Machine-learning estimates, not calculations

beta-Ga2O3 in C2/m, Sn on Ga's site next to interstitial Fe
functional: estimated HSE06 hybrid DFT
pair binding energy (Sn_Ga^• + Fe_i^× -> (Sn_Ga-Fe_i)^•, > 0 is attractive): 0.01 eV

3C-GaP, Mg-for-Ga substitution next to a Ca-for-Ga substitution (Mg_Ga–Ca_Ga)
functional: surrogate HSE06 hybrid DFT
remark: shallow levels aren't counted
(-1/-2) level's depth below the conduction band minimum: 1.85 eV

monoclinic ZrO2 in P2_1/c, Sn-for-Zr substitution next to an Al-for-Zr substitution (Sn_Zr–Al_Zr)
functional: ML-HSE06 hybrid DFT
remark: shallow levels aren't counted
(0/-1) level relative to the valence band maximum: 0.93 eV

tetragonal SrTiO3 in I4/mcm, Ca on Sr's site next to Mo on Sr's site
functional: ML-estimated HSE06 hybrid DFT
remark: shallow levels aren't counted
(+1/0) level relative to the valence band maximum: 3.21 eV

monoclinic HfO2, interstitial N atom next to a Hf monovacancy (N_i–V_Hf)
functional: ML-predicted HSE06 hybrid DFT
pair binding energy (V_Hf′′′′ + N_i′ -> (V_Hf-N_i)′′′′′, > 0 is attractive): -0.01 eV

wurtzite GaN, interstitial F atom next to a Sr-for-Ga substitution (F_i–Sr_Ga)
functional: surrogate HSE06 hybrid DFT
remark: shallow levels aren't counted
(-1/-2) level relative to the valence band maximum: 1.35 eV

tungstenite (WS2) in P6_3/mmc, Ti-for-W substitution next to an As-for-S substitution (Ti_W–As_S)
functional: ML-HSE06 hybrid DFT
remark: shallow levels aren't counted
(0/-1) level relative to the valence band maximum: 0.24 eV

Si2N2O in Cmc21, Cl on O's site next to S on O's site
functional: surrogate HSE06 hybrid DFT
pair binding energy (EF at the CBM, > 0 is attractive): -0.32 eV

zinc-blende GaAs, interstitial Cu atom next to a S-for-As substitution (Cu_i–S_As)
functional: estimated HSE06 hybrid DFT
pair binding energy (S_As^• + Cu_i^• -> (S_As-Cu_i)^••, > 0 is attractive): -0.3 eV

w-AlN, N monovacancy next to a Sn-for-Al substitution (V_N–Sn_Al)
functional: ML-HSE06 hybrid DFT
pair binding energy (Sn_Al^• + V_N^• -> (Sn_Al-V_N)^••, > 0 is attractive): 0.47 eV

θ-Al2O3 in C2/m, Mn on Al's site next to Si on Al's site
functional: surrogate HSE06 hybrid DFT
remark: shallow levels aren't counted
(0/-2) level relative to the valence band maximum: 6.53 eV

3C-SiC, V_C-mediated As_C diffusion, singly positive
functional: surrogate r2SCAN meta-GGA
migration barrier: 5.79 eV